Estimated by a model fitted to DFT

When Fm-3m Al(111) on Im-3m Fe(110) is calculated with estimated r2SCAN+rVV10, the work of separation is 3.79 J/m^2.
We ran estimated r2SCAN+rVV10 on Fm-3m Ir(110) on Fdd2 PtF4(100) (remark: this method failed a lab check: work of separation) and found that its work of separation is 2.07 J/m^2.
We ran estimated r2SCAN+rVV10 on P-6m2 WN(10-10) on C2/c Ta2O5(100) (remark: this method failed a lab check: work of separation) and found that its work of separation is 1.02 J/m^2.
We ran estimated r2SCAN+rVV10 on I4/m Nb5Se4(100) on Cmcm ZrSi2(010) and found that its work of separation is 1.1 J/m^2.
We ran estimated r2SCAN+rVV10 on antiperovskite Ti₃AlN (100) on top of tetragonal FePt (001) and found that its work of separation is 4.08 J/m^2.
We ran estimated r2SCAN+rVV10 on β-WP₂ (010) on top of fcc Pt (111) and found that its work of separation is 3.15 J/m^2.
When cubic ScPt (110) on top of tetragonal CuAl₂ (110) is calculated with estimated r2SCAN+rVV10, the work of separation is 2.65 J/m^2.
When Fm-3m CaF2(111) on Pnma SrZnO2(001) is calculated with estimated r2SCAN+rVV10, the work of separation is 1.38 J/m^2.
We ran estimated r2SCAN+rVV10 on zinc-blende AlSb (100) on top of cubic PbS (110) and found that its work of separation is 1.11 J/m^2.
When tetragonal TaMoN (001) on top of tetragonal Ba₂Nb₅O₉ (001) is calculated with estimated r2SCAN+rVV10, the work of separation is 2.1 J/m^2.
We ran estimated r2SCAN+rVV10 on I4/mcm W2B(101) on Pnnm CrB4(101) and found that its work of separation is 4.55 J/m^2.
We ran estimated r2SCAN+rVV10 on Amm2 BaTiO3(010) on I4/mmm Sr3Ti2O7(001) and found that its work of separation is 0.73 J/m^2.
When tetragonal Y₂Ge₂O₇ (001) on top of cubic BaSe (100) is calculated with estimated r2SCAN+rVV10, the work of separation is 0.83 J/m^2.
When tetragonal NbAs (103) on top of D022 NbGa₃ (112) is calculated with estimated r2SCAN+rVV10, the work of separation is 2.15 J/m^2.
When Pa-3 PdSb2(110) on P63/mmc Lu(0001) is calculated with estimated r2SCAN+rVV10, the work of separation is 3.06 J/m^2.
We ran estimated r2SCAN+rVV10 on R-3m PtTe(0001) on R-3m Bi2Te3(0001) (remark: this method failed a lab check: work of separation) and found that its work of separation is 0.33 J/m^2.
When Pbam Y4C5(010) on P-62m Pd2Si(0001) is calculated with estimated r2SCAN+rVV10, the work of separation is 2.89 J/m^2.
We ran estimated r2SCAN+rVV10 on Pm-3m SrHg(111) on Pm-3m LaCd(111) and found that its work of separation is 1.99 J/m^2.
We ran estimated r2SCAN+rVV10 on Pbam Ru5Si3(110) on P21/c LaVO4(010) (remark: this method failed a lab check: work of separation) and found that its work of separation is 0.99 J/m^2.
We ran estimated r2SCAN+rVV10 on orthorhombic Y₄C₅ (110) on top of C15 YNi₂ (100) and found that its work of separation is 2.61 J/m^2.
We ran estimated r2SCAN+rVV10 on R-3m PtTe(0001) on R-3m YOF(0001) (remark: this method failed a lab check: work of separation) and found that its work of separation is 0.37 J/m^2.
When cubic SrF₂ (110) on top of cubic CuI (100) is calculated with estimated r2SCAN+rVV10, the work of separation is 0.33 J/m^2.
When cubic LaSn₃ (100) on top of cubic CeO₂ (111) is calculated with estimated r2SCAN+rVV10 (remark: this method failed a lab check: work of separation), the work of separation is 1.6 J/m^2.
When cubic SrHg (100) on top of α-Ga (001) is calculated with estimated r2SCAN+rVV10, the work of separation is 1.89 J/m^2.